{"formula": "Sr2Ag6Au", "sg": "P-3m1", "xc": "ML-r2SCAN", "bare Drude plasma energy [eV]": 4.73}
{"formula": "triclinic Nb2V5Mo4", "sg": "P-1, triclinic", "xc": "ML-r2SCAN", "bare Drude plasma energy [eV]": 5.68}
{"formula": "rhombohedral TaRh4ZnGe2", "sg": "R-3m, rhombohedral", "xc": "ML-r2SCAN", "bare Drude plasma energy [eV]": 3.73}
{"formula": "cubic Ra2PdScO6", "sg": "Fm-3m, cubic", "xc": "ML-r2SCAN", "bare Drude plasma energy [eV]": 1.48}
{"formula": "orthorhombic Sr4MgAu3", "sg": "Pmm2, orthorhombic", "xc": "ML-r2SCAN", "bare Drude plasma energy [eV]": 3.65}
{"formula": "tetragonal NaCu2Ge2", "sg": "I4/mmm, tetragonal", "xc": "ML-r2SCAN", "bare Drude plasma energy [eV]": 6.04}
{"formula": "tetragonal Ta4Co8Ga3Al", "sg": "P4/mmm, tetragonal", "xc": "ML-r2SCAN", "bare Drude plasma energy [eV]": 3.26}
{"formula": "orthorhombic La2In3Al", "sg": "Pmm2, orthorhombic", "xc": "ML-r2SCAN", "bare Drude plasma energy [eV]": 3.60}